Compound; Functional; Remark; VBO (first layer − the second layer) [eV]
Ag0.5Na0.5NbO3/KNb0.75Ta0.25O3 interface, pseudomorphic on SrTiO3(001); an ML model of a dielectric-dependent hybrid+SOC; this method failed a lab check; 0.81
PbTi0.5Sn0.5O3/KNb0.25Ta0.75O3 interface, pseudomorphic on SrTiO3(001); an ML model of a dielectric-dependent hybrid+SOC; this method failed a lab check; 1.01
β-AlGaO3/β-In0.25Al0.75GaO3 interface, pseudomorphic on β-Al1.25In0.5Ga0.25O3(−201); an ML model of a dielectric-dependent hybrid+SOC; this method failed a lab check; -0.21
BaGe0.75Zr0.25O3/Pb0.5Ba0.5TiO3 interface, pseudomorphic on LSAT(001); an ML model of a dielectric-dependent hybrid+SOC; this method failed a lab check; -1.25
KSb0.25Nb0.75O3/PbTiO3 interface, pseudomorphic on LaScO3(001); an ML model of a dielectric-dependent hybrid+SOC; this method failed a lab check; -1.09
CaSn0.25Hf0.75O3/PbSnO3 interface, pseudomorphic on NaNbO3(001); an ML model of a dielectric-dependent hybrid+SOC; this method failed a lab check; -1.02
β-Al0.25In0.5Ga1.25O3/β-Ga1.25Al0.75O3 interface, pseudomorphic on β-Al0.5In0.5GaO3(010); an ML model of a dielectric-dependent hybrid+SOC; this method failed a lab check; 0.06
PbHfO3/CaHfO3 interface, pseudomorphic on CaTiO3(001); an ML model of a dielectric-dependent hybrid+SOC; this method failed a lab check; 1.21
Y0.5La0.5ScO3/BaSnO3 interface, pseudomorphic on SmScO3(001); an ML model of a dielectric-dependent hybrid+SOC; this method failed a lab check; 0.67
Pb0.5Sr0.5TiO3/Ag0.5K0.5NbO3 interface, pseudomorphic on K0.5Ag0.5TaO3(001); an ML model of a dielectric-dependent hybrid+SOC; this method failed a lab check; 0.62
β-AlGa0.75In0.25O3/β-Al1.5In0.25Ga0.25O3 interface, pseudomorphic on β-Al0.5Ga1.5O3(001); an ML model of a dielectric-dependent hybrid+SOC; this method failed a lab check; 0.17
AgSbO3/Sr0.5Ca0.5Sn0.25Ti0.75O3 interface, pseudomorphic on CaZrO3(001); an ML model of a dielectric-dependent hybrid+SOC; this method failed a lab check; 0.67
β-Al0.75In0.5Ga0.75O3/β-Al0.25In0.25Ga1.5O3 interface, pseudomorphic on β-Al1.5Ga0.5O3(001); an ML model of a dielectric-dependent hybrid+SOC; this method failed a lab check; 0.13
β-Ga0.5Al1.5O3/β-Al0.25In0.5Ga1.25O3 interface, pseudomorphic on β-AlGaO3(−201); an ML model of a dielectric-dependent hybrid+SOC; this method failed a lab check; -0.83
YIn0.25Sc0.75O3/La0.5Y0.5Sc0.5Lu0.5O3 interface, pseudomorphic on BiScO3(001); an ML model of a dielectric-dependent hybrid+SOC; this method failed a lab check; -0.22
KTaO3/NaSbO3 on LaAl0.5Sc0.5O3(001); an ML model of a dielectric-dependent hybrid+SOC; this method failed a lab check; 0.50
Ba0.5Pb0.5Hf0.25Ti0.75O3/AgTaO3 interface, pseudomorphic on LaLuO3(001); an ML model of a dielectric-dependent hybrid+SOC; this method failed a lab check; 0.05
β-AlGaO3/β-Al0.25In0.25Ga1.5O3 interface, pseudomorphic on β-AlIn0.5Ga0.5O3(010); an ML model of a dielectric-dependent hybrid+SOC; this method failed a lab check; -0.01
β-Ga2O3/β-Al0.5In0.5GaO3 on β-Al0.75In0.5Ga0.75O3(001); an ML model of a dielectric-dependent hybrid+SOC; this method failed a lab check; -0.14
La0.5Bi0.5Sc0.75In0.25O3/SrZrO3 interface, pseudomorphic on SrZr0.75Hf0.25O3(001); an ML model of a dielectric-dependent hybrid+SOC; this method failed a lab check; 1.06
Sr0.5Ca0.5ZrO3/SrSnO3 on LaInO3(001); an ML model of a dielectric-dependent hybrid+SOC; this method failed a lab check; 0.05
LaGaO3/SrSnO3 interface, pseudomorphic on SrSnO3(001); an ML model of a dielectric-dependent hybrid+SOC; this method failed a lab check; 0.65
PbTi0.75Hf0.25O3/SrSn0.5Zr0.5O3 interface, pseudomorphic on CaZr0.75Ti0.25O3(001); an ML model of a dielectric-dependent hybrid+SOC; this method failed a lab check; 1.71
Pb0.5Ca0.5HfO3/AgNbO3 interface, pseudomorphic on GdScO3(001); an ML model of a dielectric-dependent hybrid+SOC; this method failed a lab check; 0.32
NaSb0.25Ta0.75O3/KTaO3 interface, pseudomorphic on SrHfO3(001); an ML model of a dielectric-dependent hybrid+SOC; this method failed a lab check; -0.14
KTaO3/NaSb0.5Ta0.5O3 interface, pseudomorphic on Ba0.5Sr0.5Sn0.25Ge0.75O3(001); an ML model of a dielectric-dependent hybrid+SOC; this method failed a lab check; 0.35
NaTaO3/Ba0.5Sr0.5Zr0.25Ti0.75O3 on K0.5Ag0.5NbO3(001); an ML model of a dielectric-dependent hybrid+SOC; this method failed a lab check; -0.24
β-Al0.75In0.5Ga0.75O3/β-Al1.25In0.25Ga0.5O3 interface, pseudomorphic on β-In0.25Ga1.75O3(010); an ML model of a dielectric-dependent hybrid+SOC; this method failed a lab check; 0.15
Sr0.5Pb0.5Sn0.75Ti0.25O3/KTaO3 interface, pseudomorphic on SrTiO3(001); an ML model of a dielectric-dependent hybrid+SOC; this method failed a lab check; 1.00
KTaO3/NaSbO3 interface, pseudomorphic on YLuO3(001); an ML model of a dielectric-dependent hybrid+SOC; this method failed a lab check; 0.41
Sr0.5Pb0.5Sn0.75Ti0.25O3/Ca0.5Sr0.5TiO3 interface, pseudomorphic on SrTiO3(001); an ML model of a dielectric-dependent hybrid+SOC; this method failed a lab check; 0.61
PbSn0.75Hf0.25O3/Na0.5K0.5SbO3 interface, pseudomorphic on KTa0.25Nb0.75O3(001); an ML model of a dielectric-dependent hybrid+SOC; this method failed a lab check; 1.02